Surrogate-model predictions:

[ML-DFT-r2SCAN] Sr11Pt4In9 (Cmmm, No. 65): compression modulus = 38.6 GPa
[ML-r2SCAN+rVV10] BeGa2GeAs4 (I-42m): compression modulus = 77 GPa
[ML-DFT-r2SCAN] Fe2Pd9Se3S6 (P2_1/m, No. 11): compression modulus = 99 GPa
[ML-DFT-r2SCAN] ZrMnSi2 (P4/mcc): compression modulus = 140 GPa
[ML-DFT-r2SCAN] Sc2CrGa3 (P6_3/mmc, No. 194): compression modulus = 93 GPa
[ML-r2SCAN+U] Cs2PtSiO4 (Pmn2_1, No. 31): compression modulus = 36.8 GPa
[ML-r2SCAN+rVV10] Ag13Au2 (P-1, No. 2): compression modulus = 117 GPa
[ML-DFT-r2SCAN] PdPt2P6 (Immm, No. 71): compression modulus = 168 GPa
[ML-r2SCAN+rVV10] K4Mg2Sc2PtAu2 (P1): compression modulus = 16.9 GPa
[ML-DFT-r2SCAN] MgAl17In3Pd17 (I-4m2, No. 119): compression modulus = 141 GPa
[ML-r2SCAN+U] Zn7GaCo7CO16 (Pnnm, No. 58): compression modulus = 172 GPa
[ML-r2SCAN+rVV10] CsDy3Sb2Te2 (R-3m, No. 166): compression modulus = 44.6 GPa
[ML-r2SCAN+rVV10] Ba6Bi2SbAs (P2_1/c, No. 14): compression modulus = 24.3 GPa
[ML-DFT-r2SCAN] Cu2RhO2F (R-3m, No. 166): compression modulus = 105 GPa
[ML-r2SCAN+D4] Cu3InS4 (Pmn21): compression modulus = 83 GPa
[ML-r2SCAN+rVV10] Pd4Zn5 (I4/mmm, No. 139): compression modulus = 156 GPa